Output of a DFT surrogate for real and hypothetical materials.

Calculations on MgCdTeO in Cc with ML-r2SCAN+rVV10 and r2SCAN yield a maximum harvesting FOM (e$_{31}$,f)²/(ε_0ε_r) of 2.47 GPa.
With ML-r2SCAN+U and HSE06, we obtain for CeV$_{2}$Fe$_{2}$N$_{4}$O$_{20}$ in R3c a maximum harvesting FOM (e$_{31}$,f)²/(ε_0ε_r) of 0.31 GPa.
With ML-DFT-r2SCAN, we obtain for Ag$_{2}$ZnSiTe$_{2}$S$_{2}$ in C2 a maximum harvesting FOM (e$_{31}$,f)²/(ε_0ε_r) of 0.79 GPa.
Calculations on AgAl$_{5}$S$_{8}$ in F-43m with ML-DFT-r2SCAN yield a maximum harvesting FOM (e$_{31}$,f)²/(ε_0ε_r) of 0.26 GPa.
With ML-DFT-r2SCAN, we obtain for Ba3Ga2Hf4O14 in P321 a maximum harvesting FOM (e$_{31}$,f)²/(ε_0ε_r) of 1.78 GPa.
Calculations on BaSrNa$_{2}$S$_{2}$F$_{2}$ in P4mm with ML-DFT-r2SCAN yield a maximum harvesting FOM (e$_{31}$,f)²/(ε_0ε_r) of 0.47 GPa.
With ML-DFT-r2SCAN, we obtain for BiNb$_{3}$(AsO$_{4}$)$_{6}$ in R3 a maximum harvesting FOM (e$_{31}$,f)²/(ε_0ε_r) of 0.87 GPa.
Calculations on Au$_{2}$BeSiS$_{4}$ in P2$_{1}$ with ML-DFT-r2SCAN yield a maximum harvesting FOM (e$_{31}$,f)²/(ε_0ε_r) of 0.65 GPa.
With ML-r2SCAN+U and HSE06, we obtain for Co$_{12}$FeO$_{20}$ in I222 a maximum harvesting FOM (e$_{31}$,f)²/(ε_0ε_r) of 0.30 GPa.
With ML-DFT-r2SCAN, we obtain for Sr2MgSi2O7 in P-421m a maximum harvesting FOM (e$_{31}$,f)²/(ε_0ε_r) of 0.20 GPa.
With ML-DFT-r2SCAN, we obtain for Ni$_{3}$Ga$_{2}$Ge$_{4}$O$_{14}$ in P321 a maximum harvesting FOM (e$_{31}$,f)²/(ε_0ε_r) of 0.33 GPa.
With ML-DFT-r2SCAN, we obtain for Ba$_{5}$Mg$_{8}$Be$_{35}$P$_{32}$ in P-4m2 a maximum harvesting FOM (e$_{31}$,f)²/(ε_0ε_r) of 0.80 GPa.
With ML-DFT-r2SCAN, we obtain for AcAlO$_{3}$ in P6$_{3}$cm a maximum harvesting FOM (e$_{31}$,f)²/(ε_0ε_r) of 1.13 GPa.
Calculations on Cd$_{2}$ZnTe$_{3}$ in Cc with ML-r2SCAN+rVV10 and r2SCAN yield a maximum harvesting FOM (e$_{31}$,f)²/(ε_0ε_r) of 0.08 GPa.
With ML-r2SCAN+rVV10 and r2SCAN, we obtain for Sc4GeSb2Se in I-42m a maximum harvesting FOM (e$_{31}$,f)²/(ε_0ε_r) of 0.81 GPa.
With ML-DFT-r2SCAN, we obtain for Nb$_{2}$Co$_{2}$GaSb in I-42d a maximum harvesting FOM (e$_{31}$,f)²/(ε_0ε_r) of 5.13 GPa.
Calculations on Fe$_{2}$GeSb$_{2}$PtO$_{12}$ in P4$_{2}$nm with ML-r2SCAN+U and HSE06 yield a maximum harvesting FOM (e$_{31}$,f)²/(ε_0ε_r) of 0.08 GPa.
Calculations on Sc$_{2}$As$_{3}$I$_{2}$Cl$_{3}$O$_{5}$ in Cc with ML-r2SCAN+rVV10 and r2SCAN yield a maximum harvesting FOM (e$_{31}$,f)²/(ε_0ε_r) of 0.39 GPa.
With ML-DFT-r2SCAN, we obtain for Ca$_{3}$TeBr$_{3}$Cl in R3m a maximum harvesting FOM (e$_{31}$,f)²/(ε_0ε_r) of 0.11 GPa.
Calculations on Ag$_{2}$ScGaS$_{4}$ in I-4 with ML-DFT-r2SCAN yield a maximum harvesting FOM (e$_{31}$,f)²/(ε_0ε_r) of 1.65 GPa.
With ML-r2SCAN+rVV10 and r2SCAN, we obtain for Pd2SeS3 in P21 a maximum harvesting FOM (e$_{31}$,f)²/(ε_0ε_r) of 0.36 GPa.
Calculations on BaAgAlF$_{6}$ in P4$_{2}$nm with ML-DFT-r2SCAN yield a maximum harvesting FOM (e$_{31}$,f)²/(ε_0ε_r) of 0.78 GPa.
With ML-DFT-r2SCAN, we obtain for CuSiS$_{2}$ in P3m1 a maximum harvesting FOM (e$_{31}$,f)²/(ε_0ε_r) of 0.84 GPa.
Calculations on Ag2CdGeTe4 in I-42m with ML-r2SCAN+rVV10 and r2SCAN yield a maximum harvesting FOM (e$_{31}$,f)²/(ε_0ε_r) of 0.06 GPa.